Machine-learning estimates for possibly hypothetical materials (not first-principles results):

We ran ML-r2SCAN meta-GGA on Zr5Ti5Cd12S30O2 in P3_1 and found that its second-order elastic constant C44 is 18.5 GPa.

We ran ML-r2SCAN meta-GGA on Fr2NaTlF6 in Fm-3m and found that its second-order elastic constant C44 is 21.9 GPa.

When Cu3Si in Pm-3n is calculated with ML-r2SCAN meta-GGA, the second-order elastic constant C44 is 47.3 GPa.

We ran ML-r²SCAN+U on Mo2P5O15 in Pc and found that its second-order elastic constant C44 is 42.0 GPa.

We ran ML-r2SCAN meta-GGA on Nb3PAs in Cmcm and found that its second-order elastic constant C44 is 91.5 GPa.

We ran ML-r²SCAN+rVV10 on Ba4SbAsO in Cmcm and found that its second-order elastic constant C44 is 18.9 GPa.

We ran ML-r2SCAN meta-GGA on La2Rh3PdSi4 in P-4m2 and found that its second-order elastic constant C44 is 72.7 GPa.

We ran ML-r2SCAN meta-GGA on La2Sc3In7HgPb in Fmm2 and found that its second-order elastic constant C44 is 33.2 GPa.

We ran ML-r2SCAN meta-GGA on Cu2ZnGeTe2S2 in Fmm2 and found that its second-order elastic constant C44 is 39.5 GPa.

We ran ML-r²SCAN+rVV10 on Ba2MnV4Ag8Se15 in P-1 and found that its second-order elastic constant C44 is 12.4 GPa.

We ran ML-r2SCAN meta-GGA on LiErSn in P-62m and found that its second-order elastic constant C44 is 54.8 GPa.

When HgFe2Al5 in Immm is calculated with ML-r2SCAN meta-GGA, the second-order elastic constant C44 is 45.4 GPa.

When Zr2YRu3 in R-3m is calculated with ML-r2SCAN meta-GGA, the second-order elastic constant C44 is 53.4 GPa.

When Tl2SiTe3 in P-1 is calculated with ML-r²SCAN+rVV10, the second-order elastic constant C44 is 8.1 GPa.

When V11Ni in Immm is calculated with ML-r2SCAN meta-GGA, the second-order elastic constant C44 is 43.9 GPa.

We ran ML-r²SCAN+rVV10 on MnSnO3 in R-3 and found that its second-order elastic constant C44 is 43.4 GPa.

We ran ML-r²SCAN+rVV10 on Sr2AuS3 in Immm and found that its second-order elastic constant C44 is 21.8 GPa.

We ran ML-r2SCAN meta-GGA on YGePd3C2 in Pnma and found that its second-order elastic constant C44 is 40.9 GPa.

When Ti6In2Si12N3 in P2/c is calculated with ML-r2SCAN meta-GGA, the second-order elastic constant C44 is 77.3 GPa.

When Bi2Cu2FeO4Ru2 in I4/mmm is calculated with ML-r²SCAN+rVV10, the second-order elastic constant C44 is 33.8 GPa.

When Sc8Pd3In in P4/mmm is calculated with ML-r2SCAN meta-GGA, the second-order elastic constant C44 is 46.1 GPa.

We ran ML-r2SCAN meta-GGA on HoMnSi in Pnma and found that its second-order elastic constant C44 is 81.1 GPa.

We ran ML-r2SCAN meta-GGA on DyRhTl in P-62m and found that its second-order elastic constant C44 is 39.5 GPa.

We ran ML-r2SCAN meta-GGA on Ti5NbIn2 in I4/mmm and found that its second-order elastic constant C44 is 76.1 GPa.